These calculated values have been blurred a little, so none is exact

formula	system	theory	+2/+1 ionization level above the VBM [eV]
baddeleyite-type HfO2	Nb on Hf's site next to Si on Hf's site	approximate HSE06	0.68